ML estimates for possibly hypothetical materials.

ML-r2SCAN + spin-orbit coupling run on Ca3Mg2H2PbCl2O6 (P-1) finished: spin splitting of the valence band = 0.00 meV